Surrogate-model predictions

ML-estimated r2SCAN+rVV10 gives I41/amd Mo2N(101) on P63/mmc Ru(0001) a work of separation of 5.1 J/m2. ML-estimated r2SCAN+rVV10 gives P6/mmm NbAu2(11-20) on P63mc PbI2(0001) [4H polytype] (remark: this method failed a lab check: work of separation) a work of separation of 0.63 J/m2. ML-estimated r2SCAN+rVV10 predicts that InN(10$\bar{1}$0)/BaH$_{2}$(001) has a work of separation of 1.3 J/m2. ML-estimated r2SCAN+rVV10 gives NiAs(10$\bar{1}$0)/Rh(111) a work of separation of 3.04 J/m2. ML-estimated r2SCAN+rVV10 gives Ru$_{5}$Si$_{3}$(010)/KLaS$_{2}$(10$\bar{1}$1) (remark: this method failed a lab check: work of separation) a work of separation of 1.18 J/m2. ML-estimated r2SCAN+rVV10 predicts that Pd$_{3}$S(001)/TiAl$_{3}$(112) has a work of separation of 3.11 J/m2. ML-estimated r2SCAN+rVV10 gives I-42d ZnCN2(110) on Fm-3m KF(100) a work of separation of 0.37 J/m2. ML-estimated r2SCAN+rVV10 gives Fm-3m Cu(100) on Pm-3m Sc3InN(100) a work of separation of 2.66 J/m2. ML-estimated r2SCAN+rVV10 predicts that Hf(0001) on Fe2P-type Pd$_{2}$Si(0001) (remark: this method has passed no lab check, and failed one on pairs that react) has a work of separation of 4 J/m2. ML-estimated r2SCAN+rVV10 predicts that Ti$_{3}$Se$_{4}$(10$\bar{1}$0)/Re(0001) has a work of separation of 1.98 J/m2. ML-estimated r2SCAN+rVV10 predicts that ZrTe$_{2}$(0001)/BaTe$_{2}$(112) (remark: this method failed a lab check: work of separation) has a work of separation of 0.37 J/m2. ML-estimated r2SCAN+rVV10 predicts that ThSe(100)/BiF$_{3}$(010) (remark: this method failed a lab check: work of separation) has a work of separation of 1.4 J/m2. ML-estimated r2SCAN+rVV10 gives Ag$_{3}$Sn(001)/TiSb$_{2}$(110) a work of separation of 1.72 J/m2. ML-estimated r2SCAN+rVV10 predicts that Pm-3m MgPd(100) on R-3m BaNiF6(10-10) (remark: this method failed a lab check: work of separation) has a work of separation of 4.28 J/m2. ML-estimated r2SCAN+rVV10 gives Fd-3m SrPd2(110) on Pm-3m ScAl3(110) a work of separation of 3.28 J/m2. ML-estimated r2SCAN+rVV10 predicts that InSb(110)/Rb$_{2}$Se(110) has a work of separation of 0.46 J/m2. ML-estimated r2SCAN+rVV10 predicts that NbIr$_{3}$(111)/WN(0001) has a work of separation of 7.29 J/m2. ML-estimated r2SCAN+rVV10 gives HgIn(10$\bar{1}$4)/Zr$_{2}$Se(010) a work of separation of 2.04 J/m2. ML-estimated r2SCAN+rVV10 predicts that MgCu$_{2}$(111)/RbLaSe$_{2}$(10$\bar{1}$4) (remark: this method failed a lab check: work of separation) has a work of separation of 0.96 J/m2. ML-estimated r2SCAN+rVV10 gives Sc(0001) on B-terminated aluminium diboride-type TaB$_{2}$(0001) (remark: this method has passed no lab check, and failed one on pairs that react) a work of separation of 5.28 J/m2. ML-estimated r2SCAN+rVV10 predicts that ZrSi$_{2}$(001)/CeO$_{2}$(110) (remark: this method failed a lab check: work of separation) has a work of separation of 1.67 J/m2. ML-estimated r2SCAN+rVV10 predicts that TaB(111)/Mg(0001) has a work of separation of 2.44 J/m2. ML-estimated r2SCAN+rVV10 gives hexagonal NbN(10$\bar{1}$1)/SrTiO$_{3}$(100) (remark: this method failed a lab check: work of separation) a work of separation of 3.17 J/m2. ML-estimated r2SCAN+rVV10 gives MnPd(001)/BeO(11$\bar{2}$0) (remark: this method failed a lab check: work of separation) a work of separation of 1.08 J/m2.